Formula & Symmetry & Case & Method & Result \\
\hline
Cu₃TaTe₂Se₂ & Cmm2 & at 300 K & ML-r²SCAN & κ_lat without phonon-isotope scattering 4.6 W/(m·K) \\
Rb₂InSb₂ & Pnma & temperature: 300 & ML-r2SCAN+rVV10 & isotropic average of the lattice thermal conductivity tensor at 300 K without isotopic disorder (phonon Boltzmann equation, r2SCAN meta-GGA) 0.34 W/(m·K) \\